Crystal	Symmetry	Functional	Result
AlGa₄SiNi₂Pd₂	Fm3̄m	ML-r2SCAN meta-GGA	ε2^inter(5 eV) 9
Si₇H₈N₂O₂	P1̄	ML-r2SCAN+rVV10	estimated slope of the minimum direct gap vs. ln(V/V0) 1.7 eV